Surrogate-model predictions

Pnma TiSi(110) on Pm-3m HoHg(110) by surrogate r²SCAN+rVV10 → work of separation 2.5 J/m²
NdAlO3(10-14) on a CaF2(110) substrate by surrogate r²SCAN+rVV10 → work of separation 1.3 J/m²
ZrH2(101) on an AlB2-type YSi2(10-11) substrate by surrogate r²SCAN+rVV10 → work of separation 1.7 J/m²
P63/mmc Sr(10-11) on P63/mmc Ru(10-11) by surrogate r²SCAN+rVV10 → work of separation 2.4 J/m²
Ni3C(10-14) on a Pt(100) substrate by surrogate r²SCAN+rVV10 → work of separation 4.4 J/m²
P213 CoSi(110) on P63/mmc Nd(0001) by surrogate r²SCAN+rVV10 → work of separation 3.1 J/m²
Li(110) on BeAl2O4(100) (olivine type) by surrogate r²SCAN+rVV10 (remark: this method failed a lab check: a work of adhesion's change between two substrates) → work of separation 2.1 J/m²
I4/mmm Y2BiO2(001) on P63/mmc Ti2GaN(10-11) by surrogate r²SCAN+rVV10 → work of separation 2 J/m²
SrCuAs(10-12) on a Mg2NF(101) substrate by surrogate r²SCAN+rVV10 → work of separation 1 J/m²
WSi2(110) on a Fe(111) substrate by surrogate r²SCAN+rVV10 → work of separation 4.2 J/m²
Ti3Ge(110) on an Al(111) substrate by surrogate r²SCAN+rVV10 → work of separation 2.7 J/m²
CaO(100) on a BaMg2Bi2(10-11) substrate by surrogate r²SCAN+rVV10 → work of separation 0.5 J/m²
YbHg(110) on a ThOS(001) substrate by surrogate r²SCAN+rVV10 (remark: this method failed a lab check: work of separation) → work of separation 1.1 J/m²
Zr3Te(110) on a HgF2(100) substrate by surrogate r²SCAN+rVV10 (remark: this method failed a lab check: work of separation) → work of separation 6.1 J/m²
HoRh(110) on a HfSi(001) substrate by surrogate r²SCAN+rVV10 → work of separation 2.9 J/m²
F-43m VFeSb(110) on C2/m Al2O3(100) by surrogate r²SCAN+rVV10 → work of separation 0.6 J/m²